ML estimates for real and hypothetical materials

When Ba₀.₅Pb₀.₅TiO₃/PbZrO₃ on a (001) BaSnO₃ substrate is calculated with an ML model of a dielectric-dependent hybrid+SOC (remark: this method failed a lab check), the valence-band offset (Ba₀.₅Pb₀.₅TiO₃ minus PbZrO₃) is -0.08 eV.